Au2Ga on top of Si(111), with C segregation by ML-r2SCAN with HSE06 band edges (remark: this method failed a lab check) -> electron Schottky barrier 0.7 eV